Surrogate-model predictions

RuAl (111) [Pm-3m]/Ho2O2Se (01-11) [P-3m1] interface by surrogate r²SCAN+rVV10 (remark: this method failed a lab check: work of separation) => work of interfacial separation 1.86 J/m^2
PbS (100) [Fm-3m]/NaO (10-10) [P-62m] interface by surrogate r²SCAN+rVV10 => work of interfacial separation 0.82 J/m^2
ScSe (100) [Fm-3m]/Cr3Si (100) [Pm-3n] interface by surrogate r²SCAN+rVV10 => work of interfacial separation 2.07 J/m^2
Pt(111) on Ru-ended RuSi(111) (caesium chloride structure) by surrogate r²SCAN+rVV10 (remark: this method has passed no lab check, and failed one on pairs that react) => work of separation (WoS) 3.78 J/m^2
Mo (110) [Im-3m]/CaMg2Sb2 (0001) [P-3m1] interface by surrogate r²SCAN+rVV10 (remark: this method failed a lab check: work of separation) => work of interfacial separation 1.84 J/m^2
P-62m Pd2Si(0001) on P-3m1 Hf2N2S(0001) by surrogate r²SCAN+rVV10 (remark: this method failed a lab check: work of separation) => work of interfacial separation 1.81 J/m^2
NiTe2 (0001) [P-3m1]/YSi2 (101) [I4_1/amd] interface by surrogate r²SCAN+rVV10 => work of interfacial separation 1.16 J/m^2
I41/amd Mo2N(001) on P-3m1 SrMg2As2(10-11) by surrogate r²SCAN+rVV10 (remark: this method failed a lab check: work of separation) => work of interfacial separation 1.34 J/m^2
MoC (10-10) [P-6m2]/ZrO2 (100) [P4_2/nmc] interface by surrogate r²SCAN+rVV10 (remark: this method failed a lab check: work of separation) => work of interfacial separation 1.38 J/m^2
BP (110) [F-43m]/Fe2O3 (01-12) [R-3c] interface by surrogate r²SCAN+rVV10 => work of interfacial separation 1.59 J/m^2
Zr3O (10-11) [R-3c]/Pt2Si (112) [I4/mmm] interface by surrogate r²SCAN+rVV10 => work of interfacial separation 3.89 J/m^2
Sc2Se3 (001) [Fddd]/LaFeO3 (100) [Pnma] interface by surrogate r²SCAN+rVV10 => work of interfacial separation 1.38 J/m^2
RbDyO2 (10-14) [R-3m]/SnTe (111) [Fm-3m] interface by surrogate r²SCAN+rVV10 => work of interfacial separation 0.53 J/m^2
Ta3B2 (100) [P4/mbm]/Ti5Si4 (100) [P4_12_12] interface by surrogate r²SCAN+rVV10 => work of interfacial separation 5.15 J/m^2
Tm (10-11) [P6_3/mmc]/Ti5Si3 (0001) [P6_3/mcm] interface by surrogate r²SCAN+rVV10 => work of interfacial separation 2.92 J/m^2
Fm-3m Pt(100) on Pnnm OsSb2(010) by surrogate r²SCAN+rVV10 (remark: this method failed a lab check: work of separation) => work of interfacial separation 3.05 J/m^2
TiSi2 (111) [Fddd]/Co2MnGa (110) [Fm-3m] interface by surrogate r²SCAN+rVV10 => work of interfacial separation 3.41 J/m^2
Pb (001) on top of ZrN (001) by surrogate r²SCAN+rVV10 (remark: this method has passed no lab check, and failed one on pairs that react) => work of separation (WoS) 1.18 J/m^2
Pm-3n Nb3Ge(100) on Cmcm Nb2B3(010) by surrogate r²SCAN+rVV10 => work of interfacial separation 4.3 J/m^2
Mg (0001) [P6_3/mmc]/InBi (102) [P4/nmm] interface by surrogate r²SCAN+rVV10 => work of interfacial separation 0.8 J/m^2
ScPt (110) [Pm-3m]/NaF (100) [Fm-3m] interface by surrogate r²SCAN+rVV10 (remark: this method failed a lab check: work of separation) => work of interfacial separation 0.83 J/m^2
YZn (100) [Pm-3m]/LiCl (100) [Fm-3m] interface by surrogate r²SCAN+rVV10 (remark: this method failed a lab check: work of separation) => work of interfacial separation 0.81 J/m^2
BaMoO3 (100) [Pm-3m]/LaRh (010) [Cmcm] interface by surrogate r²SCAN+rVV10 => work of interfacial separation 3.15 J/m^2
MgAu (100) [Pm-3m]/RuSb2 (110) [Pnnm] interface by surrogate r²SCAN+rVV10 (remark: this method failed a lab check: work of separation) => work of interfacial separation 1.48 J/m^2
CaTi2O4 (010) [Cmcm]/MgF2 (110) [P4_2/mnm] interface by surrogate r²SCAN+rVV10 (remark: this method failed a lab check: work of separation) => work of interfacial separation 1.1 J/m^2
AlP (100) [F-43m]/Xe (100) [Fm-3m] interface by surrogate r²SCAN+rVV10 => work of interfacial separation 0.18 J/m^2
Mo(110) on WSi-ended W5Si3(110) (W5Si3 structure) by surrogate r²SCAN+rVV10 (remark: this method has passed no lab check, and failed one on pairs that react) => work of separation (WoS) 4.93 J/m^2
CuTe (001) [Pmmn]/RbLuSe2 (10-14) [R-3m] interface by surrogate r²SCAN+rVV10 (remark: this method failed a lab check: work of separation) => work of interfacial separation 0.36 J/m^2
K2PtCl4 (001) [P4/mmm]/Ca2Sn (100) [Pnma] interface by surrogate r²SCAN+rVV10 => work of interfacial separation 1.22 J/m^2
P42/mnm GeO2(100) on P4/nmm PrOCl(001) by surrogate r²SCAN+rVV10 => work of interfacial separation 0.32 J/m^2
Ti5Se4 (100) [I4/m]/Ir2P (111) [Fm-3m] interface by surrogate r²SCAN+rVV10 => work of interfacial separation 1.72 J/m^2
Pm-3m TbHg(110) on Pm-3m Sr3BiN(110) by surrogate r²SCAN+rVV10 (remark: this method failed a lab check: work of separation) => work of interfacial separation 1.3 J/m^2